Ca3MgPtO6 [R-3c], (11-20) surface, from the bulk band edges
functional: ML-r2SCAN
ionization energy: 3.80 eV

Y2O3 [P21/c], (11-1) surface, from the bulk band edges
functional: ML-r2SCAN
ionization energy: 6.08 eV

(102)-oriented monoclinic C4H6O4Zn surface [P21/c, #14], from the bulk band edges
functional: ML-HSE06
ionization energy: 7.82 eV

(101)-oriented triclinic Zn10CdSi12HgAs24 surface [P-1, #2], from the bulk band edges
functional: ML-r2SCAN+rVV10
ionization energy: 5.07 eV

(010)-oriented monoclinic Mg3Ga2Si3C3N4 surface [Cm, #8], from the bulk band edges
functional: ML-r2SCAN
ionization energy: 4.77 eV

(11-20)-oriented rhombohedral Sr4RuO6 surface [R-3c, #167], from the bulk band edges
functional: ML-r2SCAN
ionization energy: 2.28 eV

Zn3GeF8 [Cm], (010) surface, from the bulk band edges
functional: ML-r2SCAN
ionization energy: 7.46 eV

CuSiS2 [P21], (10-1) surface, from the bulk band edges
functional: ML-r2SCAN
ionization energy: 5.41 eV

(201)-oriented orthorhombic Na2MnBr4 surface [Cmmm, #65], from the bulk band edges
functional: ML-r2SCAN+U
ionization energy: 6.46 eV

(010)-oriented monoclinic Na3Bi2O6 surface [P2/c, #13], from the bulk band edges
functional: ML-HSE06
ionization energy: 5.74 eV

(10-1)-oriented monoclinic K3BS3 surface [P21/c, #14], from the bulk band edges
functional: ML-HSE06
ionization energy: 4.25 eV

K7O2IBr2 [I4/mmm], (110) surface, from the bulk band edges
functional: ML-HSE06
ionization energy: 2.52 eV

(010)-oriented orthorhombic MnB5O7F3 surface [Cmc21, #36], from the bulk band edges
functional: ML-HSE06
ionization energy: 8.42 eV

(201)-oriented monoclinic LaCo3O6 surface [C2/m, #12], from the bulk band edges
functional: ML-HSE06
ionization energy: 6.53 eV

(101)-oriented tetragonal ordered Mg0.5Cd0.5Te surface [P-421m, #113], from the bulk band edges
functional: ML-r2SCAN+rVV10
ionization energy: 5.84 eV

(011)-oriented orthorhombic AgCu3O2 surface [Cmce, #64], from the bulk band edges
functional: ML-r2SCAN
ionization energy: 5.13 eV

(001)-oriented tetragonal Ba2GeTiO6 surface [I4/mmm, #139], from the bulk band edges
functional: ML-HSE06
ionization energy: 5.00 eV

(131)-oriented orthorhombic P3O7F surface [Cmmm, #65], from the bulk band edges
functional: ML-HSE06
ionization energy: 10.02 eV

(100)-oriented orthorhombic MgLu2O4 surface [Pnma, #62], from the bulk band edges
functional: ML-r2SCAN
ionization energy: 5.23 eV

(10-1)-oriented monoclinic LaCeN2I surface [P21/m, #11], from the bulk band edges
functional: ML-r2SCAN+rVV10
ionization energy: 4.62 eV

(100)-oriented orthorhombic Zn2Ta3O5N3 surface [Cmc21, #36], from the bulk band edges
functional: ML-HSE06
ionization energy: 6.87 eV

(100)-oriented tetragonal beryllium fluoride surface [P41212, #92], from the bulk band edges
functional: ML-r2SCAN
ionization energy: 10.51 eV

(001)-oriented orthorhombic ammonium copper trifluoride surface [Fdd2, #43], from the bulk band edges
functional: ML-HSE06
ionization energy: 7.52 eV

(001)-oriented triclinic Ba2UO2(AsO4)2 surface [P-1, #2], from the bulk band edges
functional: ML-r2SCAN
ionization energy: 7.15 eV

(210)-oriented orthorhombic barium diphosphate surface [Pnma, #62], from the bulk band edges
functional: ML-HSE06
ionization energy: 7.62 eV

(105)-oriented monoclinic CaAgBiSe3 surface [P21/m, #11], from the bulk band edges
functional: ML-HSE06
ionization energy: 5.02 eV

La3AlO6 [R-3], (0001) surface, from the bulk band edges
functional: ML-r2SCAN
ionization energy: 4.51 eV

(10-12)-oriented trigonal MgBe2N2 surface [P-3m1, #164], from the bulk band edges
functional: ML-r2SCAN
ionization energy: 4.40 eV

BeS2O7 [P-1], (01-1) surface, from the bulk band edges
functional: ML-HSE06
ionization energy: 10.80 eV

Bi2CdS4 [Fd-3m], (211) surface, from the bulk band edges
functional: ML-r2SCAN+rVV10
ionization energy: 5.71 eV

monoclinic LiMo2O3(OH) [Cm, #8], (100) surface, from the bulk band edges
functional: ML-r2SCAN
ionization energy: 3.03 eV

(012)-oriented triclinic TiS6F2 surface [P-1, #2], from the bulk band edges
functional: ML-r2SCAN+rVV10
ionization energy: 5.88 eV